Values estimated by a neural network for real and hypothetical materials (not first-principles results).

crystal, theory, remark, W_sep [J m⁻²]
Ga(010)/Pd2Si(11−21), ML-r²SCAN+rVV10, this method failed a lab check, 2.4
NiAl(110)/WO3(−101), ML-r²SCAN+rVV10, this method failed a lab check, 0.8
K(110)/LaInO3(100), ML-r²SCAN+rVV10, this method failed a lab check, 0.8
CuAu(101)/Ti-terminated Ti5Si3(0001), ML-r²SCAN+rVV10, this method failed a lab check, 3.2
Os(0001)/OsB2(110), ML-r²SCAN+rVV10, this method failed a lab check, 4.7
Pd(001)/ZnO(11−20), ML-r²SCAN+rVV10, this method failed a lab check, 1.6
Pt(111)/Ni2Si(100), ML-r²SCAN+rVV10, this method failed a lab check, 3.9
Ti(0001)/MoB(112), ML-r²SCAN+rVV10, this method failed a lab check, 5.2
CuZn(110)/ZnTiO3(0001), ML-r²SCAN+rVV10, this method failed a lab check, 1.1
Os(0001)/Hf-terminated SrHfO3(010), ML-r²SCAN+rVV10, this method failed a lab check, 1.6
Pt3Sn(111)/Ta2C(01−12), ML-r²SCAN+rVV10, this method failed a lab check, 4.1
Tl(0001)/Si2N2O(010), ML-r²SCAN+rVV10, this method failed a lab check, 0.9
Re(0001)/CaWO4(001), ML-r²SCAN+rVV10, this method failed a lab check, 1.0
Re(0001)/CuAlO2(01−12), ML-r²SCAN+rVV10, this method failed a lab check, 1.6
Ir(111)/B-terminated Ta2B(001), ML-r²SCAN+rVV10, this method failed a lab check, 5.4
Pd(111) on InTaO4(010) (wolframite structure), ML-r²SCAN+rVV10, this method failed a lab check, 1.4